These calculated values have been blurred a little, so none is exact

{"compound": "beta-Ga2O3", "space_group": "C2/m", "system": "Be on Ga's site next to N on O's site", "method": "approximate HSE06", "remark": "Be_Ga–N_O(+6) has rearranged away from the named sites; the host may rearrange around Be_Ga–N_O(+6); Be_Ga–N_O(+6) may not be converged; Be_Ga–N_O(+4) has rearranged away from the named sites; Be_Ga–N_O(+4) may not be converged; the host may rearrange around Be_Ga–N_O(+4)", "transition level above valence band (+6/+4) [eV]": 0.39}
{"compound": "baddeleyite-type HfO2", "system": "F(O)-Zr(Hf) complex", "method": "approximate HSE06", "transition level above valence band (+1/0) [eV]": 5.3}
{"compound": "AlN", "system": "Si(Al)-V(N) complex", "method": "approximate HSE06", "transition level above valence band (+1/0) [eV]": 3.63}
{"compound": "monoclinic ZrO2", "space_group": "P21/c", "system": "C on O's site next to a vacancy of O", "method": "approximate HSE06", "remark": "C_O–v_O(+8) is lower with its parts further apart; the host may rearrange around C_O–v_O(+8); C_O–v_O(+8) may not be converged; C_O–v_O(+6) may not be converged", "transition level above valence band (+8/+6) [eV]": 1.22}